Surrogate-model predictions

Q: What does ML-r2SCAN+rVV10 give for a film of α-V₃S(110) on NaCl-type NaI(100) (remark: this method failed a lab check: work of separation)?
A: The W_sep is 0.52 J/m^2.

Q: What does ML-r2SCAN+rVV10 give for a film of body-centered cubic Mo(110) on rhombohedral GeTe(112̄0) (remark: this method failed a lab check: work of separation)?
A: The W_sep is 2.62 J/m^2.